Estimates from a network trained on simulations for known or invented materials (not first-principles results)

Crystal	Space group	Method	Remark	Result
amorphous Ti20.5Ga15.4O64.1	-	ML-r2SCAN with HSE06's shift	a learned potential made the glass; this method failed a lab check	estimated Tauc gap 4.19 eV
Pb(111) contact to 1L-HfS2	-	ML-r2SCAN+rVV10	-	unrelaxed work of separation 0.48 J/m²
MnNiGe	P-62m	ML-r2SCAN	-	shear modulus 62 GPa
R-3m MoB2(01-12) on P63mc AlN(11-20)	-	ML-r2SCAN+rVV10 with HSE06 band edges	this method failed a lab check	electron barrier 2.61 eV
amorphous tin-germanium-arsenic-sulfur (13 at.% Sn, 6 at.% Ge, 14 at.% As and 67 at.% S)	-	ML-r2SCAN	a learned potential made the glass	static dielectric constant 9.7
Ca4Fe3InO12	P4/mmm	ML-HSE06	-	estimated band gap 0.00 eV
Zn22Fe2Ru3	P42/mmc	ML-r2SCAN	-	estimated band gap 0.00 eV
CuSr3OsO6	C2	ML-r2SCAN	-	formation energy -2.18 eV per atom